{"compound": "monoclinic Pb4La2O11", "space_group": "P21/c", "system": "point defect Zr_La", "method": "ML-r2SCAN with HSE06 band edges", "remark": "further charges may be stable", "acceptor ionization energy (−/0) [eV]": 1.99}